Estimates for ideal, clean interfaces

Compound; Theory; Remark; Work of separation [J/m²]
VNi3 (112)/hexagonal BN (0001) junction; estimated r2SCAN+rVV10; this method failed a lab check: work of separation; 1.07
Cu3Al (100)/YAg (110) junction; estimated r2SCAN+rVV10; -; 2.64
P21/c Pt5Se4(001) on Fm-3m Pt(100); estimated r2SCAN+rVV10; -; 2.45
P42/mnm ZnF2(100) on Pnma NdScO3(100); estimated r2SCAN+rVV10; -; 1.96
Sr2Nb5O9 (001)/RbDyO2 (0001) junction; estimated r2SCAN+rVV10; this method failed a lab check: work of separation; 0.39
Cd(0001) on NaF(110) (rock salt structure); estimated r2SCAN+rVV10; this method failed a lab check: a work of adhesion's change between two substrates; 0.45
Pd20Te7 (11-20)/Mo (110) junction; estimated r2SCAN+rVV10; -; 3.91
Ti5Si3 (0001)/Ir4Si5 (100) junction; estimated r2SCAN+rVV10; -; 3.97
TiAl (101) in contact with Si-ended A15-type V3Si (111); estimated r2SCAN+rVV10; this method has passed no lab check, and failed one on pairs that react; 3.5
Cmcm CrB(111) on I4/mcm Ta2Ni(101); estimated r2SCAN+rVV10; -; 5.23
Mo (111)/HfTe2 (0001) junction; estimated r2SCAN+rVV10; -; 1.52
hexagonal NbN (10-10)/fcc Co (111) junction; estimated r2SCAN+rVV10; -; 3.34
NaCl (110)/LaSF (101) junction; estimated r2SCAN+rVV10; -; 0.69
MgTe (10-10)/rhombohedral Ga2O3 (10-11) junction; estimated r2SCAN+rVV10; -; 1.29
CaMoO4 (101)/SrMoO4 (101) junction; estimated r2SCAN+rVV10; -; 1.2
Pnma NiGe(101) on P63/mmc Sm(0001); estimated r2SCAN+rVV10; -; 3.09
ZrSi2 (021)/ZrRu (110) junction; estimated r2SCAN+rVV10; -; 3.57
Pm-3m Ti3InN(100) on Pm-3m ScAl3(111); estimated r2SCAN+rVV10; -; 2.71
TaAs2 (20-1)/SrCl2 (110) junction; estimated r2SCAN+rVV10; this method failed a lab check: work of separation; 0.46
AuSn (0001)/RbLaS2 (0001) junction; estimated r2SCAN+rVV10; this method failed a lab check: work of separation; 0.87
Mo3Si (110)/NbGa3 (112) junction; estimated r2SCAN+rVV10; -; 4.02
Ag2O (100)/Ca2Ge (100) junction; estimated r2SCAN+rVV10; -; 2.91
Fm-3m ZrB12(100) on P4/mmm TlAlF4(001); estimated r2SCAN+rVV10; this method failed a lab check: work of separation; 0.53
TaB2 (10-11)/rhombohedral GeTe (11-20) junction; estimated r2SCAN+rVV10; this method failed a lab check: work of separation; 1.41